Rough figures, taken from calculations and perturbed at random

formula & space group & case & method & remark & result \\
\hline
monoclinic HfO2 & P21/c & W on Hf's site next to a vacancy of Hf & approximate HSE06 & W_Hf–v_Hf can rearrange into a lower defect; v_Hf(-4) may not be converged & binding energy (positive if they attract) (W_Hf(+1) + v_Hf(-4) → W_Hf–v_Hf(-3)) 1.38 eV \\
c-BN & - & (O_N + C_B) complex & approximate HSE06 & C_B–O_N(-3) has rearranged away from the named sites; some electrons of C_B–O_N(-3) may be the host's own & binding energy (positive if they attract) (C_B(-1) + O_N(-1) + e⁻ → C_B–O_N(-3)) 2.38 eV \\
corundum (Al2O3) & - & (Si_Al + C_O) complex & approximate HSE06 & the host may rearrange around C_O–Si_Al(+7); C_O–Si_Al(+7) may not be converged; C_O–Si_Al(+5) has rearranged away from the named sites; C_O–Si_Al(+5) may not be converged; the host may rearrange around C_O–Si_Al(+5) & transition level above valence band (+7/+5) 0.82 eV \\
2H-WS2 & - & (H_i + Nb_W) complex & approximate HSE06 & - & binding energy (positive if they attract) (Fermi level at the conduction band's bottom) -0.02 eV \\
rhombohedral LaAlO3 & - & (Vac_La + F_O) complex & approximate HSE06 & - & binding energy (positive if they attract) (F_O(+1) + v_La(-1) → F_O–v_La(0)) 0.03 eV \\
monoclinic ZrO2 & P21/c, No. 14 & (Y_Zr + Ga_Zr) complex & approximate HSE06 & the host may rearrange around Ga_Zr–Y_Zr(0) & transition level above valence band (0/-2) 1.2 eV \\
4H-SiC & - & (Mg_Si + Al_Si) complex & approximate HSE06 & - & binding energy (positive if they attract) (Al_Si(-1) + Mg_Si(-1) → Al_Si–Mg_Si(-2)) -0.32 eV \\
AlN & - & (Li_Al + B_Al) complex & approximate HSE06 & - & binding energy (positive if they attract) (B_Al(0) + Li_Al(-1) → B_Al–Li_Al(-1)) 0.29 eV \\
diamond cubic Si & Fd-3m & As on Si's site next to Ge on Si's site & approximate HSE06 & - & binding energy (positive if they attract) (As_Si(+1) + Ge_Si(0) → As_Si–Ge_Si(+1)) 0.01 eV \\
β-Ga2O3 & - & (Zn_Ga + N_O) complex & approximate HSE06 & - & binding energy (positive if they attract) (N_O(+1) + Zn_Ga(-1) → N_O–Zn_Ga(0)) 0.36 eV \\
Ru & - & Ru-vacancy-assisted migration of Ru-site Nb & approximate r²SCAN & - & migration barrier (in all three dimensions) 2.37 eV \\
InGaZnO4 & P2/m, No. 10 & (N_O + Al_Ga) complex, modeled as an ordered alloy & approximate HSE06 & Al_Ga–N_O(+5) may not be converged; Al_Ga–N_O(+4) has rearranged away from the named sites; Al_Ga–N_O(+4) may not be converged & transition level above valence band (+5/+4) 0.3 eV \\